Surrogate-model predictions for real and hypothetical materials (not first-principles results).

According to ML-r2SCAN, Ca₅Pt₆Y in Immm, #71 has a ħω_p,min of 4.49 eV.
According to ML-r²SCAN+rVV10, a potassium(111)/hafnium diboride (0001) stack has a contact potential difference V_CPD of -3.48 eV.
According to ML-r2SCAN, Ir₃NaO₁₁Pb₂ in Pn3̄, #201 has an average volume per atom of 12.5 Å³/atom.
According to ML-r2SCAN, NdO₄Pa in P4/mmm, #123 has an energy separation between the two lowest conduction bands of 0.42 eV.
According to ML-r2SCAN, AuInSc in Pnma, #62 has an elastic modulus c66 of 38.3 GPa.
According to ML-r2SCAN, AuGa₃Y in I4mm, #107 has an imaginary dielectric function ε2 (interband only) at 5 eV of 6.43.
According to ML-r2SCAN, La₁₀S₁₉ in P4₂/n, #86 (temp. 300 K) has a phononic thermal diffusivity of 1.54 mm²/s.
At the ML-r2SCAN level, Ba₂Hf₃InO₅S₄ in Pmmm, #47 shows a width of the hyperbolic region of 0.757 eV.